Machine-learning estimates, not calculations

According to estimated HSE06, a H–Ta defect pair (H_i–Ta_Al) in theta-Al2O3 (C2/m, #12) (remark: shallow levels aren't counted) has a transition level ε(3+/+) measured down from the CBM of 4.06 eV.
According to ML-estimated HSE06, Ca on Ga's site next to a vacancy of Ga in β-Ga2O3 (C2/m) (remark: shallow levels aren't counted) has a transition level ε(2+/+) measured down from the CBM of 3.51 eV.
According to ML-HSE06, a Cr–Ge defect pair (Cr_i–Ge_In) in c-In2O3 (remark: shallow levels aren't counted) has a transition level ε(3+/2+) measured down from the CBM of 0.76 eV.
According to ML-HSE06, a H–Zn defect pair (H_i–Zn_Y) in bixbyite Y2O3 (remark: shallow levels aren't counted) has a transition level ε(0/2−) measured down from the CBM of 1.7 eV.